ML estimates for real and hypothetical materials:

## TiAl2CaO6 (space group R3)
ML-DFT (r2SCAN) results
electronic permittivity: 4.00

## ZnIn4P4Se (space group R3m)
ML-HSE06, on the structure from r2SCAN+rVV10 results
electronic permittivity in HSE06: 8.6

## AgLiK2Te2 (space group Ibam)
ML-hybrid DFT (HSE06) results
electronic permittivity: 4.99

## Ir4Se3SBr4 (space group P2/c)
ML-DFT (r2SCAN) results
electronic permittivity by r2SCAN: 9.2

## Cr3Fe2Te6O18 (space group R-3c)
ML-hybrid DFT (HSE06) results
electronic permittivity: 4.38

## Al2BaO4 (space group P-6)
ML-DFT (r2SCAN) results
electronic permittivity by r2SCAN: 2.89

## V2CrSO11 (space group C2/c)
ML-DFT (r2SCAN) results
electronic permittivity by r2SCAN: 4.24

## BaPt(PO4)2 (space group C2/m)
ML-DFT (r2SCAN) results
electronic permittivity: 3.54

## Sr4ZrO6 (space group R-3c)
ML-hybrid DFT (HSE06) results
electronic permittivity: 3.59

## W2SeS3 (space group Pm)
ML-r2SCAN and r2SCAN+rVV10 results
electronic permittivity: 11.0

## InSbO3 (space group P41)
ML-r2SCAN and r2SCAN+rVV10 results
electronic permittivity: 4.42

## W8CoZn15O32 (space group P1)
ML-hybrid DFT (HSE06) results
electronic permittivity: 5.07

## SnMgO3 (space group R-3)
ML-PBE0 results
electronic permittivity: 3.41

## PaAlKN3 (space group Cmcm)
ML-r2SCANh results
electronic permittivity: 5.13

## Sr3MoN4 (space group Pbca)
ML-DFT (r2SCAN) results
electronic permittivity: 4.95

## KInO2 (space group R-3m)
ML-hybrid DFT (HSE06) results
electronic permittivity: 3.41

## Al3LaCuO7 (space group Cmm2)
ML-DFT (r2SCAN) results
electronic permittivity: 3.50

## Cu2Sr3O5 (space group Immm)
ML-PBEsol+U results
electronic permittivity: 6.89

## AlNa3B4O9 (space group P21/m)
ML-DFT (r2SCAN) results
electronic permittivity: 2.40

## Sr3Te2Sb4 (space group Cc)
ML-DFT (r2SCAN) results
electronic permittivity by r2SCAN: 13.7

## LiCo2O4 (space group C2/c)
ML-hybrid DFT (HSE06) results
electronic permittivity: 6.29

## YbLaO3 (space group Cm)
ML-PBEsol+U results
electronic permittivity: 4.52

## CuSc2LiRb4P4 (space group Pmm2)
ML-hybrid DFT (HSE06) results
electronic permittivity: 5.65

## YCu2O4 (space group I41/a)
ML-r2SCAN and PBEsol+U results
electronic permittivity: 9.3